According to ML-DFT-r2SCAN, orthorhombic Am2O6Te [#19] (at 300 kelvin) has a lattice thermal conductivity without isotope scattering of 3.3 W/(m·K).

At the ML-r2SCAN+rVV10 level, monoclinic Hf3S4Se8Te3 [#10] (at 300 kelvin) shows a lattice thermal conductivity without isotope scattering of 2.01 W/(m·K).

At the ML-DFT-r2SCAN level, rhombohedral Bi3Cu9Ge3SnTe13 [#146] (temperature: 300) shows a κL (avg., isotopically pure, 300 K, r2SCAN-BTE) of 0.61 W/(m·K).

At the ML-DFT-r2SCAN level, MnSn15O32 [Fmmm] (at 300 K) shows a lattice thermal conductivity without isotope scattering of 27.8 W/(m·K).

At the ML-DFT-r2SCAN level, LiFeO2 [Fd-3m] (at 300 K) shows a lattice thermal conductivity without isotope scattering of 5.8 W/(m·K).

At the ML-r2SCAN+U level, trigonal BiCrO6Te [#163] (at 300 kelvin) shows a lattice thermal conductivity without isotope scattering of 6.4 W/(m·K).

At the ML-DFT-r2SCAN level, hexagonal potassium pyrophosphate [#194] (at 300 kelvin) shows a lattice thermal conductivity without isotope scattering of 0.85 W/(m·K).

According to ML-DFT-r2SCAN, monoclinic BaO8Zn7 [#8] has a κL (avg., isotopically pure, 300 K, r2SCAN-BTE) of 4.9 W/(m·K).

At the ML-r2SCAN+rVV10 level, tetragonal BLuSrTe4 [#125] (at 300 kelvin) shows a lattice thermal conductivity without isotope scattering of 1.23 W/(m·K).

At the ML-r2SCAN+rVV10 level, Sr6TeS5 [C2/m] (at 300 K) shows a lattice thermal conductivity without isotope scattering of 5.6 W/(m·K).

At the ML-DFT-r2SCAN level, monoclinic Be2MgS3 [#9] (at 300 kelvin) shows a lattice thermal conductivity without isotope scattering of 22.1 W/(m·K).

According to ML-DFT-r2SCAN, orthorhombic Fe2KS3 [#63] (at 300 kelvin) has a lattice thermal conductivity without isotope scattering of 1.05 W/(m·K).

At the ML-DFT-r2SCAN level, monoclinic Mg7Nb18O36 [#6] (at 300 kelvin) shows a lattice thermal conductivity without isotope scattering of 9.2 W/(m·K).

At the ML-DFT-r2SCAN level, triclinic In3O6Y [#1] (at 300 kelvin) shows a lattice thermal conductivity without isotope scattering of 7.7 W/(m·K).

According to ML-r2SCAN+rVV10, monoclinic GaInS3 [#9] has a κL (avg., isotopically pure, 300 K, r2SCAN-BTE) of 4.0 W/(m·K).

At the ML-DFT-r2SCAN level, monoclinic C13H20O4 [#5] (at 300 kelvin) shows a lattice thermal conductivity without isotope scattering of 1.38 W/(m·K).